Surrogate-model predictions

compound  method  remark  result
YSb (100)/HoRh (110) interface  ML-r2SCAN+rVV10  -  work of separation (WoS) 1.7 J/m2
HfRu (100)/SiC (110) (F-43m) interface  ML-r2SCAN+rVV10  this method failed a lab check: work of separation  work of separation (WoS) 4.3 J/m2
Pb2ZrTiO6 (110) [perovskite (100)]/Mg3NF3 (100) interface  ML-r2SCAN+rVV10  -  work of separation (WoS) 2.8 J/m2
ZrSi (010)/Li3NbO4 (100) interface  ML-r2SCAN+rVV10  this method failed a lab check: work of separation  work of separation (WoS) 0.6 J/m2
LiOH (001)/AlF3 (01-12) interface  ML-r2SCAN+rVV10  -  work of separation (WoS) 0.2 J/m2
Pt2Ge (10-10)/Cr2AlC (0001) interface  ML-r2SCAN+rVV10  -  work of separation (WoS) 4.5 J/m2
InTe (100)/CoAl (110) interface  ML-r2SCAN+rVV10  -  work of separation (WoS) 1.4 J/m2
CuZn (110) on β-silicon nitride-type Si3N4 (0001)  ML-r2SCAN+rVV10  this method failed its lab check  interfacial cleavage energy 1.4 J/m2
Nb6C5 (11-1)/W2C (111) interface  ML-r2SCAN+rVV10  -  work of separation (WoS) 4.6 J/m2
Fm-3m PtIn2(110) on Pnnm Bi2O2S(110)  ML-r2SCAN+rVV10  this method failed a lab check: work of separation  work of separation (WoS) 0.6 J/m2
IrSi (101)/Na (100) interface  ML-r2SCAN+rVV10  -  work of separation (WoS) 1.5 J/m2
AgMg(110) on Ti-ended TiB2(0001) (aluminium diboride structure)  ML-r2SCAN+rVV10  this method has passed no lab check, and failed one on pairs that react  interfacial cleavage energy 3.2 J/m2
TaSb2 (10-1)/MgS (100) interface  ML-r2SCAN+rVV10  this method failed a lab check: work of separation  work of separation (WoS) 0.3 J/m2
Ti2O (01-11)/Cu (111) interface  ML-r2SCAN+rVV10  -  work of separation (WoS) 3.1 J/m2
CoSi (100)/CoAl (100) interface  ML-r2SCAN+rVV10  -  work of separation (WoS) 4.9 J/m2
V3Sb (111)/Ni2In3 (0001) interface  ML-r2SCAN+rVV10  -  work of separation (WoS) 2.8 J/m2
YCo5 (10-10)/NiAl (110) interface  ML-r2SCAN+rVV10  -  work of separation (WoS) 3.8 J/m2
AuZn (111)/V6C5 (0001) interface  ML-r2SCAN+rVV10  -  work of separation (WoS) 2.6 J/m2
FePd (001)/hexagonal NbN (10-12) interface  ML-r2SCAN+rVV10  -  work of separation (WoS) 5 J/m2
Im-3m V(110) on Pm-3m LaAlO3(110)  ML-r2SCAN+rVV10  this method failed a lab check: work of separation  work of separation (WoS) 2.5 J/m2
KAgO (110)/Ta3N5 (001) interface  ML-r2SCAN+rVV10  -  work of separation (WoS) 1.8 J/m2
In (101)/NiF2 (101) interface  ML-r2SCAN+rVV10  this method failed a lab check: work of separation  work of separation (WoS) 0.5 J/m2
YRh2 (100)/Fe2B (211) interface  ML-r2SCAN+rVV10  -  work of separation (WoS) 3.4 J/m2
Mg (0001) on Cu2O (111)  ML-r2SCAN+rVV10  this method failed a lab check: a work of adhesion's change between two substrates  interfacial cleavage energy 2.3 J/m2